These calculated values have been blurred a little, so none is exact

Within approximate HSE, silicon incorporated on the hafnium sublattice next to calcium incorporated on the hafnium sublattice in monoclinic HfO2 in P21/c (remark: the host may rearrange around Ca_Hf–Si_Hf(0); the host may rearrange around Ca_Hf(0)) is found to have a binding energy (neutral defects, energy cost of separating the pair) of 1.13 eV.